Estimates for ideal, clean interfaces

Compound  Method  Remark  W_sep [J m⁻²]
cubic ErSb(100)/fcc Au(100)  ML-estimated r²SCAN+rVV10  -  1.81
tetragonal NbTe4(100)/trigonal MgI2(0001)  ML-estimated r²SCAN+rVV10  this method failed a lab check: work of separation  0.21
Pm-3m VTc(111) on Cmcm BaPdS2(110)  ML-estimated r²SCAN+rVV10  this method failed a lab check: work of separation  2.36
film of Ca(001) on NiSi(210) (MnP structure)  ML-estimated r²SCAN+rVV10  this method has passed no lab check, and failed one on pairs that react  2.47
tetragonal Ni3P(100)/tetragonal GeO2(100)  ML-estimated r²SCAN+rVV10  this method failed a lab check: work of separation  1.48
orthorhombic Nb2C(201)/cubic Ar(110)  ML-estimated r²SCAN+rVV10  this method failed a lab check: work of separation  0.19
cubic TiN(100)/orthorhombic V2B3(010)  ML-estimated r²SCAN+rVV10  -  5.82
tetragonal PbClF(001)/chalcopyrite MgGeAs2(100)  ML-estimated r²SCAN+rVV10  -  0.52
film of V(110) on Ti-terminated Ti2AlN(0001) (211 MAX structure)  ML-estimated r²SCAN+rVV10  this method has passed no lab check, and failed one on pairs that react  5.11
face-centered cubic Ag(110)/hexagonal ScTe(10-10)  ML-estimated r²SCAN+rVV10  -  0.7
tetragonal Ga2AsP(001) [zincblende (100)]/cubic ZnSe(110)  ML-estimated r²SCAN+rVV10  -  0.67
tetragonal Y2BiO2(103)/monoclinic ZrTe3(001)  ML-estimated r²SCAN+rVV10  -  0.78
palmierite-type Ba3V2O8(01-12)/orthorhombic Sb2S3(100)  ML-estimated r²SCAN+rVV10  -  0.41
cubic YPt3(111)/trigonal CaI2(0001)  ML-estimated r²SCAN+rVV10  this method failed a lab check: work of separation  0.45
P63/m Nb3S4(10-10) on F-43m CdTe(110)  ML-estimated r²SCAN+rVV10  this method failed a lab check: work of separation  1.02
TaN(10-10) (P-62m)/hexagonal WSe2(0001)  ML-estimated r²SCAN+rVV10  this method failed a lab check: work of separation  1.23
L-Mg2NF(101)/cubic AlAs(110)  ML-estimated r²SCAN+rVV10  -  1.42
P-3m1 CaO2H2(0001) on I-42d CaGeN2(100)  ML-estimated r²SCAN+rVV10  -  0.9
hexagonal SrAg5(0001)/trigonal NiTe2(0001)  ML-estimated r²SCAN+rVV10  -  1.29
P4/nmm PrOI(001) on I4/mmm Ba2ZnN2(101)  ML-estimated r²SCAN+rVV10  -  0.26
cubic CoSi(100)/orthorhombic Na2PtO2(001)  ML-estimated r²SCAN+rVV10  this method failed a lab check: work of separation  0.79
orthorhombic PtSi(100)/hexagonal SrCuAs(10-10)  ML-estimated r²SCAN+rVV10  this method failed a lab check: work of separation  1.69
cubic YPo(100)/rock-salt PaN(100)  ML-estimated r²SCAN+rVV10  -  1.11
monoclinic Ni3Sn4(100)/trigonal SiO2(10-10)  ML-estimated r²SCAN+rVV10  this method failed a lab check: work of separation  2.17
hexagonal LaZn5(0001)/hexagonal Dy(0001)  ML-estimated r²SCAN+rVV10  -  2.74
fcc Pt(110)/trigonal Ni2In3(0001)  ML-estimated r²SCAN+rVV10  -  3.99
orthorhombic Ag3Sn(001)/tetragonal W2B(101)  ML-estimated r²SCAN+rVV10  -  2.67
tetragonal MgSiAs2(001)/rock-salt LiF(100)  ML-estimated r²SCAN+rVV10  -  0.2
cubic FeNi3(110)/hexagonal MgB2(10-10)  ML-estimated r²SCAN+rVV10  -  5.87
orthorhombic Co2Si(001)/cubic LaRh2(111)  ML-estimated r²SCAN+rVV10  -  3.07
trigonal MgI2(0001)/rhombohedral SrZrN2(10-14)  ML-estimated r²SCAN+rVV10  -  0.33
CrB-type NiB(010)/trigonal BaMg2Sb2(10-11)  ML-estimated r²SCAN+rVV10  this method failed a lab check: work of separation  1.11